Estimates from a network trained on simulations for materials that may not exist (not calculations).

When tetragonal Ba₄As₂O(101) covered by fcc Al(100), lattice match 2 is calculated with ML-r2SCAN+rVV10 (remark: this method failed a lab check), the ideal work of separation is 0.9 J/m2. We ran ML-r2SCAN+rVV10 on cubic GeTe(110) covered by WC-type MoP(10-11) (remark: this method failed a lab check) and found that its ideal work of separation is 1.9 J/m2. When rock-salt SrPo(100) covered by hexagonal Mg(0001) is calculated with ML-r2SCAN+rVV10 (remark: this method failed a lab check), the ideal work of separation is 0.5 J/m2. We ran ML-r2SCAN+rVV10 on orthorhombic InSbS₃(001) covered by cubic ZnS(110) (remark: this method failed a lab check) and found that its ideal work of separation is 0.3 J/m2. When tetragonal MoO₂(100) covered by orthorhombic Sr₂Ge(001) is calculated with ML-r2SCAN+rVV10 (remark: this method failed a lab check), the ideal work of separation is 1.8 J/m2. We ran ML-r2SCAN+rVV10 on SiO₂(001) [I-42d] covered by cubic AuZn(110) (remark: this method failed a lab check) and found that its ideal work of separation is 1.6 J/m2. When tetragonal Ba₂Nb₅O₉(001) covered by α-MoGe₂(001) is calculated with ML-r2SCAN+rVV10 (remark: this method failed a lab check), the ideal work of separation is 1.7 J/m2. When orthorhombic Cd₂GeAs₄(100) covered by hexagonal Pr(0001) is calculated with ML-r2SCAN+rVV10 (remark: this method failed a lab check), the ideal work of separation is 2.4 J/m2. When Fm-3m LaTe(100) on Pnma Nd2S3(101) is calculated with ML-r2SCAN+rVV10 (remark: this method failed a lab check), the ideal work of separation is 0.9 J/m2. We ran ML-r2SCAN+rVV10 on cubic DyH₂(111) covered by rhombohedral CrCl₃(0001) (remark: this method failed a lab check) and found that its ideal work of separation is 1.1 J/m2. When R-3c Ti2O3(11-20) on Cmcm InI(010) is calculated with ML-r2SCAN+rVV10 (remark: this method failed a lab check), the ideal work of separation is 0.6 J/m2. We ran ML-r2SCAN+rVV10 on cubic AlP(100) covered by orthorhombic Bi₂S₃(100), lattice match 2 (remark: this method failed a lab check) and found that its ideal work of separation is 0.8 J/m2.